Estimated by a model fitted to DFT

cubic TbHg(111)/hexagonal La(0001) by surrogate r2SCAN+rVV10 -> W<sub>sep</sub> 2.1 J/m^2
Fm-3m Rh2P(110) on F-43m ScPdSb(110) by surrogate r2SCAN+rVV10 (remark: this method failed a lab check: work of separation) -> W<sub>sep</sub> 2.5 J/m^2